Machine-learning estimates for materials that may not exist (not calculations).

We ran ML-r²SCAN on MgZnS2 (Pmn21) and found that its electron effective mass is 0.247 m_e. When Sr2MgSnO5 (Cmc2_1, #36) is calculated with ML-r²SCAN, the electron effective mass is 0.40 m_e. When YAgW2O8 (P-1) is calculated with ML-r²SCAN, the electron effective mass is 2.17 m_e. When BiZrNbO6 (P-31c, #163) is calculated with ML-r²SCAN, the electron effective mass is 0.90 m_e. When O8H6N6NiZn (C2/c) is calculated with ML-r2SCAN+rVV10, the electron effective mass is 10.1 m_e. When Sr4Os3RhF23 (P23, #195) is calculated with ML-r²SCAN, the electron effective mass is 36 m_e. We ran ML-r²SCAN on K5Li2PrF10 (Pnma, #62) and found that its electron effective mass is 0.63 m_e. We ran ML-r²SCAN on Cs3LiRhO4 (P2) and found that its electron effective mass is 19.9 m_e. When Fr2RuOF5 (Pnn2, #34) is calculated with ML-r2SCAN+U, the electron effective mass is 35 m_e. When C18H13Cl2N3OS (P-1, #2) is calculated with ML-r2SCAN+rVV10, the electron effective mass is 7.3 m_e. When CsBa2AcF8 (I-4m2, #119) is calculated with ML-r²SCAN, the electron effective mass is 0.54 m_e. We ran ML-r²SCAN on Ba6YRh(BO3)6 (R-3, #148) and found that its electron effective mass is 10.6 m_e.